Machine-learning estimates, not calculations

| Compound | Space group | System | Theory | Result |
|---|---|---|---|---|
| monoclinic ZrO2 | P21/c | B-on-Zr substitution next to Ba at a site normally held by Zr | ML-HSE06 | binding energy (positive if they attract) (Fermi level at mid-gap) 0.89 eV |
| m-HfO2 | - | Ni_i interstitial beside an extra, interstitial H atom | ML-estimated HSE06 | binding energy (positive if they attract) (Fermi level at the host's own trapped hole's level) -1.24 eV |
| wurtzite GaN | - | substitutional Y on the Ga sublattice beside a S_N substitution | ML-HSE06 | neutral binding energy -0.15 eV |
| 4H-SiC | P63mc | O in place of one C atom next to an extra, interstitial Li atom | ML-predicted HSE06 | fixed-charge binding energy for O_C(0) + Li_i(+1) + e⁻ → O_C–Li_i(0) 1.43 eV |
| wurtzite ZnO | - | Se on O's site next to interstitial Na | surrogate HSE06 | binding energy (positive if they attract) (Se_O(0) + Na_i(+1) → Se_O–Na_i(+1)) 0.17 eV |
| hexagonal GeO2 | - | F on the O site paired with Mo replacing a Ge atom | ML-predicted HSE06 | binding energy associated with F_O(+1) + Mo_Ge(+1) → F_O–Mo_Ge(+2) -0.36 eV |
| alpha-quartz SiO2 | P3221 | Se occupying one O site and the Hf_Si substitutional defect on neighbouring sites | ML-estimated HSE06 | binding energy (positive if they attract) (Hf_Si(-1) + Se_O(0) + e⁻ → Hf_Si–Se_O(-2)) 1.17 eV |
| silicon | - | Pd on Si's site next to Sb on Si's site | ML-predicted HSE06 | binding energy for E_F pinned at mid-gap 0.28 eV |
| beta-Ga2O3 | C2/m | La substituting for Ga and the O monovacancy side by side | ML-HSE06 | binding energy (positive if they attract) (between neutral defects) 0.28 eV |
| cubic GaAs | - | beryllium atom occupying a gallium site paired with a Co_i interstitial | ML-HSE06 | binding energy of the neutral pair 1.83 eV |
| bixbyite In2O3 | Ia-3 | 1NN complex of Nb at a site normally held by In with Sn occupying one In site | surrogate HSE06 | energy gain upon Nb_In(+2) + Sn_In(+1) → Nb_In–Sn_In(+3) -0.63 eV |